# Surrogate-model predictions

ML-DFT (r2SCAN) gives the (102) surface of PtSi3Y [P2/m] an electron work function of 4.14 eV.